Learned estimates of DFT results for possibly hypothetical materials (not first-principles results)

1. Nb$_{2}$TiCaBa$_{4}$O$_{12}$ (P6$_{3}$mc): ML-r2SCAN meta-GGA estimated band gap 3.31 eV
2. PdTa$_{12}$ (R$\bar{3}$m): ML-r2SCAN meta-GGA estimated band gap 0.00 eV
3. Mo$_{3}$NaCs$_{2}$F$_{12}$ (R$\bar{3}$m): ML-r²SCAN+U estimated band gap 3.74 eV
4. Tb9Th3Pt16 (R3): ML-r²SCAN+rVV10 (remark: 4f levels left out) estimated band gap 0.00 eV
5. Hg$_{3}$Pd$_{2}$Ta$_{3}$W$_{4}$ (Pmmm): ML-r2SCAN meta-GGA estimated band gap 0.00 eV
6. Y3NiGa3Ge2 (P-62m): ML-r2SCAN meta-GGA estimated band gap 0.00 eV
7. ScAgSn (P63mc): ML-r2SCAN meta-GGA estimated band gap 0.00 eV
8. MgB$_{2}$C$_{2}$ (Pbcm): ML-r2SCAN meta-GGA estimated band gap 1.29 eV